These calculated values have been blurred a little, so none is exact

[approximate HSE06] monoclinic HfO2, In replacing a Hf atom next to S on the O site (remark: a level of In_Hf–S_O may be missing): binding energy (positive if they attract) (In_Hf(-1) + S_O(0) → In_Hf–S_O(-1)) = 0.58 eV
[approximate HSE06] zinc-blende GaP (F-43m), vacancy on the P sublattice and the Ga vacancy on neighbouring sites (remark: the host may rearrange around v_Ga–v_P(-4); v_Ga can rearrange into a lower defect; v_P(-3) can rearrange into a lower defect; v_P can rearrange into a lower defect; a lower state of v_P(-3) may be missing): Fermi-level-dependent binding energy at the conduction band's bottom = 0.23 eV
[approximate HSE06] HfSiO4 (I41/amd), F in place of one O atom next to a vacancy on the O site (remark: the host may rearrange around F_O(-1)): energy lowering upon pairing, F_O(-1) + v_O(-1) → F_O–v_O(-2) = 0.49 eV
[approximate HSE06] α-Al2O3, complex of C on the Al site and N at an O site (remark: the host may rearrange around C_Al(-2)): energy released by the reaction C_Al(-2) + N_O(-1) → C_Al–N_O(-3) = 1.31 eV
[approximate HSE06] zinc-blende ZnTe, N at a Te site paired with a vacant Te site (remark: N_Te–v_Te can rearrange into a lower defect; v_Te can rearrange into a lower defect): binding energy of the neutral pair = 0.94 eV
[approximate HSE06] diamond cubic Si (Fd-3m), Ge on the Si sublattice next to P at a site normally held by Si: binding energy with pair and constituents neutral = -0.62 eV
[approximate HSE06] ZB InP, complex of S occupying one P site and a single Zn atom replacing In at nearest-neighbour separation: binding energy (positive if they attract) (between neutral defects) = 1.94 eV
[approximate HSE06] hexagonal La2O3, F_O-V_La complex (remark: F_O–v_La can rearrange into a lower defect): pair binding energy (F_O(+1) + v_La(-3) → F_O–v_La(-2)) = 0.78 eV